Learned estimates of DFT results for known or invented materials (not calculations).

| crystal | method | remark | separation work [J/m²] |
|---|---|---|---|
| HoHg(100)/Ba3SiO5(112) | ML-r²SCAN+rVV10 | this method failed a lab check | 1.27 |
| PrB6(111)/Sr3SnO(110) | ML-r²SCAN+rVV10 | this method failed a lab check | 0.88 |
| HfRu(110)/InGaO3(10-12) | ML-r²SCAN+rVV10 | this method failed a lab check | 3.42 |
| Ga2AsP(100) [zincblende (110)]/Mg3NF3(100) | ML-r²SCAN+rVV10 | this method failed a lab check | 0.62 |
| CaBr2(110)/zinc-blende BN(100) | ML-r²SCAN+rVV10 | this method failed a lab check | 0.46 |
| I41/amd Sn(100) on P4/mmm TiAlN2(001) [rock salt (100)] | ML-r²SCAN+rVV10 | this method failed a lab check | 1.47 |
| CuSe2(010)/Bi2Te2Se(0001) | ML-r²SCAN+rVV10 | this method failed a lab check | 0.30 |
| Tc(10-10)/AlN(10-10) | ML-r²SCAN+rVV10 | this method failed a lab check | 2.87 |
| VNi3(112)/InGaN2(010) [wurtzite (10-10)] | ML-r²SCAN+rVV10 | this method failed a lab check | 3.07 |
| Pd(110)/ScNiSb(110), fit 2 | ML-r²SCAN+rVV10 | this method failed a lab check | 3.60 |
| Co2FeAl(110)/hexagonal ZnS(0001)A [4H polytype] | ML-r²SCAN+rVV10 | this method failed a lab check | 1.80 |
| PrCd(100)/AcOCl(001) | ML-r²SCAN+rVV10 | this method failed a lab check | 0.63 |